compound & theory & remark & static dielectric constant \\
\hline
a-Ge₀.₆₃Zr₀.₂₂Ta₀.₀₉Bi₀.₀₆Ox & ML-DFT (r2SCAN) & a learned potential made the glass & 10.5 \\